Estimates, from a fitted model

# ML-estimated Debye characteristic temperature [K]; ML-estimated bulk modulus B [GPa]
CoB$_4$ 879, 240
cubic HfTaMo (No. 229) 261, 170
Ti$_5$In$_2$Al 355, 110
V$_{0.98}$Ru$_{1.02}$ 403, 250
tetragonal IrLaSi$_2$Te$_4$ (No. 123) 204, 53
Sc$_2$MnMo 315, 90
BiClLa$_6$O$_{22}$Pb$_6$ 282, 90
Ag$_2$CdGe$_{0.28}$Sn$_{0.72}$Se$_4$ 171, 47
YPd$_2$As$_2$ 264, 110
Ba$_2$N$_2$Sn 227, 48
TiN$_{0.7}$Ni$_{0.3}$Sb 350, 130
RbS$_4$ 169, 11
Zr0.5Sc0.5Pd2Al 266, 140
Cr$_3$CoSi 541, 170
GdFe$_4$As$_{12}$ 409, 120
Mn$_3$RhSn 333, 110
Ni$_{0.87}$Re$_{0.13}$ 425, 230
LaFeSO6 411, 90
Ca$_4$LuMg 214, 25
Li0.8Pt0.2 258, 39
AlSiMo 591, 180
PrMn$_2$Ge$_2$ 336, 90
Rb(FeB)$_2$ 336, 55
RhPb$_4$ 134, 50